| Crystal | Space group | System | Functional | Remark | Result |
|---|---|---|---|---|---|
| orthorhombic Rb2Li14Pb3O14 | Immm | Al substituting for Pb (AlPb), growth conditions most conducive to defect formation | ML-r2SCAN with HSE06 band edges | further charges may be stable | defect formation energy E^f for a mid-gap Fermi level 1.52 eV |
| a-SiO2/a-HfO2 interface with Ag–Ce oxide interlayer (cation ratio 50:50, total cation dose 3.6×10¹⁴ cm⁻²) | - | - | ML-r2SCAN | a learned potential made the glass; this method failed a lab check; the HfO2 is largely crystalline | Vth change -0.673 V |
| melt-quenched amorphous Al0.6Si0.23Ge0.11Y0.06O1.67 | - | - | ML-r2SCAN | a learned potential made the glass | static relative permittivity εr 7.9 |
| monoclinic CaPa2Se6 | C2/m | - | ML-r2SCAN, quasi-harmonic to first order | - | mean linear thermal expansion coefficient at 300 K from r2SCAN 12.2 10⁻⁶/K |